Estimates, from a fitted model

Reminder to self: ML-estimated temperature of fusion of intermetallic InAu = 761 K.
For intermetallic In3Fe: ML-estimated melting point ≈ 1240 K
Thanks — so the rubidium lanthanum chloride Rb2LaCl5 has an ML-estimated melting temperature T_m of 1019 K, right?
What's the ML-estimated melting point of intermetallic Ag2Pt? It's 1393 kelvin.
Just to confirm, the room-temperature ML-estimated melting point of Li2MgGe5O12 is 1227 K.